Within ML-HSE06 on a learned potential's paths, nickel diffusing interstitially in alpha-dinickel orthosilicate (ion charge: 2, path: the easiest) is found to have a diffusion barrier of 0.91 eV.
Within ML-r2SCAN+rVV10 on a learned potential's paths, copper diffusing interstitially in BaCuScO$_2$Se in Cmcm, no. 63 (ion charge: 1, path: the easiest) is found to have a diffusion barrier of 0.14 eV.
Tin diffusion via vacancies in Rb$_2$SnTe$_4$ in P$\bar{1}$, no. 2 (ion charge: 2, path: the easiest) was studied in ML-r2SCAN+rVV10 on a learned potential's paths, where its diffusion barrier equals 0.84 eV.
Within ML-HSE06 on a learned potential's paths, fluorine diffusing interstitially in In$_3$As$_4$F$_9$ in R$\bar{3}$m, no. 166 (ion charge: 1, path: the easiest) is found to have a diffusion barrier of 0.48 eV.
Al migration by the vacancy mechanism in Er2PdAl10 in I4/mmm (path: the easiest) was studied in ML-r2SCAN on a learned potential's paths, where its diffusion barrier equals 0.40 eV.
Within ML-r2SCAN on a learned potential's paths, gold diffusing interstitially in Au$_3$PS$_4$ in Pmn2$_1$, no. 31 (ion charge: 1, path: the easiest) is found to have a diffusion barrier of 0.29 eV.
Barium diffusion via vacancies in Ba$_4$Hf$_3$TiO$_{12}$ in I4mm, no. 107 (ion charge: 2, path: the easiest) was studied in ML-HSE06 on a learned potential's paths, where its diffusion barrier equals 4.27 eV.
Within ML-r2SCAN on a learned potential's paths, oxygen diffusion via vacancies in Ba$_4$ZrO$_6$ in R$\bar{3}$c, no. 167 (ion charge: -2, path: the easiest) is found to have a diffusion barrier of 0.57 eV.
Titanium diffusion via vacancies in Na$_3$Ti$_{16}$Cu$_3$Te$_2$ in C2/m, no. 12 (path: the easiest) was studied in ML-r2SCAN on a learned potential's paths, where its diffusion barrier equals 0.87 eV.
Within ML-r2SCAN on a learned potential's paths, O migration by the vacancy mechanism in LuAlO3 in P63/mmc (charge: -2, path: the easiest) is found to have a diffusion barrier of 1.03 eV.
Within ML-r2SCAN on a learned potential's paths, magnesium diffusion via vacancies in MgCdHgWO$_6$ in P3, no. 143 (ion charge: 2, path: the easiest) is found to have a diffusion barrier of 2.53 eV.
Barium diffusion via vacancies in BaGa$_4$O$_7$ in Pmn2$_1$, no. 31 (ion charge: 1, path: the easiest) was studied in ML-HSE06 on a learned potential's paths, where its diffusion barrier equals 1.71 eV.
Oxygen diffusion via vacancies in copper monoxide in P6$_3$mc, no. 186 (ion charge: -2, path: the easiest) was studied in ML-r2SCAN on a learned potential's paths, where its diffusion barrier equals 1.05 eV.
La migration by the vacancy mechanism in LaN in F-43m (charge: 3, path: the easiest) was studied in ML-HSE06 on a learned potential's paths, where its diffusion barrier equals 1.48 eV.
Within ML-HSE06 on a learned potential's paths, magnesium diffusing interstitially in MgAs$_2$Se$_4$ in C2/m, no. 12 (ion charge: 1, path: the easiest) is found to have a diffusion barrier of 0.61 eV.
Within ML-r2SCAN on a learned potential's paths, fluorine diffusion via vacancies in Na$_2$Bi$_2$(SeO$_3$)$_3$F$_2$ in Cm, no. 8 (ion charge: -1, path: the easiest) is found to have a diffusion barrier of 0.51 eV.